These calculated values have been blurred a little, so none is exact.

If approximate r2SCAN meta-GGA is used for In in place of Ge or Si at the interface of Ge on Si(001) (0.84×10¹⁴ per cm²), the resulting segregation energy (from the interior of Si) is about -0.46 eV.
For titanium containing dissolved chlorine at 800 kelvin, the segregation energy at the deepest site at the approximate r2SCAN meta-GGA level of theory is about -0.3 eV.
With approximate r2SCAN meta-GGA, the transition level above valence band (+2/+1) for the carbon-carbon pair (C_O–C_O) in monoclinic hafnia (P21/c) (remark: a level of C_O–C_O may be missing) is about 2.54 eV.
Going by approximate HSE06 with spin–orbit coupling, the shift of the electron barrier for As substituting for Si in atomic plane 3 of the interface between amorphous Ti0.50(Si,Ge)0.50 and Si0.5Ge0.5 (site 2, coordinated by 2 Ge and 2 Si, sample 12) should be about -0.95 eV.
For Br in an interfacial interstitial site of the Si0.75Ge0.25/Si(110) heterostructure (0.6×10¹⁴ per cm²) (remark: another sort of site lies lower; the alloy is an ordered stand-in), the segregation energy (from the interior of Si0.75Ge0.25) at the approximate r2SCAN meta-GGA level of theory is about -0.04 eV.
The table lists the approximate r2SCAN meta-GGA lowest energy found relative to the nearest pair (charge -2, 4.61 Å apart) for the niobium-phosphorus pair (Nb_Mo–P_S) in 2H-molybdenum disulphide as -0.7 eV.
For the GaSb/GaAs0.125Sb0.875 heterojunction, coherently strained to (001)-oriented InAs, the approximate HSE06 with spin–orbit coupling electron barrier from the first layer into the second is about -0.16 eV.
What does approximate HSE06 hybrid DFT give for the metastable transition level below conduction band (+3/+2) of Ga on Cd's site next to a vacancy of Te in zinc-blende CdTe (F-43m)? 1.3 eV.
If you need the metastable transition level above valence band (+1/0) for the aluminum-chlorine pair (Al_Zr–Cl_O) in monoclinic zirconium dioxide (P21/c), approximate r2SCAN meta-GGA gives 0.32 eV.
